Estimates, from a fitted model

For each compound: ML-estimated formation enthalpy [eV per atom]; ML-estimated coefficient of thermal conductivity [W/(m K)]; ML-estimated volume per atom [Å³]
KFeBr4 | -1.16 1.16 32.8
Ag12P4Se13 | -0.16 0.295 23.0
AgCo3 | 0.16 58 12.63
K4IrO4 | -1.44 1.69 18.89
NaH2BrO | -1.36 1.41 15.35
Hf9Zn9B4N4 | -0.89 16.9 13.30
ErPt | -1.20 29.9 20.9
Ba2NdCl7 | -2.85 0.71 28.3
BiS0.87Se0.13I | -0.40 0.63 30.3
In5Ag3As4P2 | -0.19 1.71 24.5
P14Sr3 | -0.56 2.04 23.1
silver arsenide (Ag3As) | 0.03 20.9 17.70
Re3H7Se7 | -0.18 2.32 17.81
LuMo2 | -0.03 27.1 19.10
NaScI4 | -1.40 0.77 38.7
CaO6 | -0.84 1.99 14.09